Note: every value here is a machine-learned estimate of the named method's result; none was calculated or measured. Some random noise has been added.

ML-r2SCAN puts the separation energy per unit area (after relaxation, impurity kept on the side that minimizes the energy) for Pt-ended PtCoO2(0001) (delafossite structure) covered first with 3/4 ML of B and then with Au(111) (remark: not checked against measurements) at 1.66 J/m2.
ML-r2SCAN | the Au interstitial at the interface between HfN (rock salt) and Si(111) (remark: an idealized interface) | segregation energy (best interface site versus semiconductor bulk, negative values favour pile-up) | -2.96 eV
The pair binding energy (energy of the isolated neutral defects minus that of the neutral pair) obtained with ML-HSE06 for the nearest-neighbour pair of the O vacancy and substitutional Pt on the Ti site in tetragonal SrTiO3 is 3.4 eV.
Our ML-r2SCAN estimate of the dopant segregation energy for one Nb atom in an interstitial position at the interface of Si(001) with an overlayer of CaAl2 (remark: an idealized interface) is -0.99 eV.
Based on ML-r2SCAN, the segregation energy per dopant atom for substitutional P on the Ge site at the interface that Ge(111) forms with Ru2Si (remark: an idealized interface) is estimated at -1.3 eV.
Applied to the 1NN complex of the Zr_Si substitutional defect with substitutional H on the Ge site in SiGe, ordered as zinc blende (the real alloy is random), ML-HSE06 gives the pair binding strength (energy by which the neutral pair lies below its separate neutral constituents) as about 2.6 eV.
